formula, space group, case, method, remark, result
tetragonal thallium metal, "I4_1/amd, tetragonal", dilute-limit Al incorporation, ML-DFT (r2SCAN), -, solution energy referenced to the solute's elemental chemical potential 0.62 eV
amorphous (ZrO2)0.857(La2O3)0.143, -, -, ML-DFT (r2SCAN), a learned potential made the glass, static dielectric constant 24.4
MgSiAsP, Cc, "C on As's site, in the growth that favours it most", ML-r²SCAN with HSE06 band edges, further charges may be stable, defect formation energy with EF halfway between the VBM and CBM 2.29 eV
VSb2/GaAs (110) interface, -, -, ML-r²SCAN with HSE06 band edges, this method failed a lab check, barrier height ΦBn 0.73 eV
RhF3 (10-14) [R-3c] on top of GaAs (110) [F-43m], -, -, ML-r²SCAN+rVV10, this method failed a lab check, work of interfacial separation 2.22 J/m²
rhombohedral ZnGeAsP, "R3m, rhombohedral", "single P ↔ Zn site swap, charge: 0", ML-DFT (r2SCAN), -, antisite pair formation energy (nearby sites) 1.87 eV
Dy2CuAuSe2S2, P21/c, -, ML-r²SCAN+rVV10, 4f levels left out, predicted bandgap 1.41 eV
CsLiCeSe3, P21/m, (100) surface, ML-r²SCAN+rVV10, -, ionisation energy 3.67 eV
monoclinic scandium tantalate, "P2/c, monoclinic", -, ML-QSGW, -, predicted bandgap 7.72 eV
tetragonal Al5Rh4Ti, "P4/mmm, tetragonal", -, ML-DFT (r2SCAN), -, bulk modulus K 185 GPa
triclinic ZnAl2Te2P2Se8S, "P1, triclinic", -, ML-DFT (r2SCAN), -, hole effective mass 1.33 mₑ
Ag2F (01-11) [P-3m1]/Dy2O3 (110) [Ia-3] interface, -, -, ML-r²SCAN+rVV10 with HSE06 band edges, this method failed a lab check; 4f levels left out, barrier height ΦBn 3.06 eV